CoInO6Te (space group P312) was studied in ML-r²SCAN+U, where its highest long-wavelength LO phonon frequency ωLO equals 755 cm-1. Al2GeN4Sr (space group Pmn21) was studied in ML-DFT-r2SCAN, where its highest long-wavelength LO phonon frequency ωLO equals 867 cm-1. GeP2Sr (space group I-42d) was studied in ML-DFT-r2SCAN, where its highest long-wavelength LO phonon frequency ωLO equals 386 cm-1. ordered Na0.5Li1.5HBrO (space group Cc) was studied in ML-DFT-r2SCAN, where its highest long-wavelength LO phonon frequency ωLO equals 3778 cm-1. Within ML-DFT-r2SCAN, KPrSe2 (space group R-3m) is found to have a highest long-wavelength LO phonon frequency ωLO of 203 cm-1. Ag2S3SeSnSr (space group Cm) was studied in ML-r²SCAN+rVV10, where its highest long-wavelength LO phonon frequency ωLO equals 373 cm-1. Within ML-r²SCAN+rVV10, CdCO3H6F3 (space group C2/c) is found to have a highest long-wavelength LO phonon frequency ωLO of 3648 cm-1. ordered CdSe0.25S0.75 (space group Pmn21) was studied in ML-r²SCAN+rVV10, where its highest long-wavelength LO phonon frequency ωLO equals 300 cm-1. GeIn3O21V7 (space group C2) was studied in ML-r²SCAN+U, where its highest long-wavelength LO phonon frequency ωLO equals 955 cm-1. Within ML-DFT-r2SCAN, ordered Sr0.5Ca0.5GaSiP3 (space group P1) is found to have a highest long-wavelength LO phonon frequency ωLO of 514 cm-1. AgMgS3Tb (space group C2/m) was studied in ML-r²SCAN+rVV10, where its highest long-wavelength LO phonon frequency ωLO equals 354 cm-1. Sr2Ag2TeSF2 (space group P4mm) was studied in ML-DFT-r2SCAN, where its highest long-wavelength LO phonon frequency ωLO equals 357 cm-1. Within ML-r²SCAN+rVV10, AgS3SrTb (space group C2/m) is found to have a highest long-wavelength LO phonon frequency ωLO of 314 cm-1. Within ML-DFT-r2SCAN, Li5GaO4 (space group Pmmn) is found to have a highest long-wavelength LO phonon frequency ωLO of 772 cm-1. Within ML-r²SCAN+rVV10, ordered In0.875Al0.125P (space group F-43m) is found to have a highest long-wavelength LO phonon frequency ωLO of 391 cm-1. Within ML-r²SCAN+rVV10, F2OS (space group P21) is found to have a highest long-wavelength LO phonon frequency ωLO of 1200 cm-1.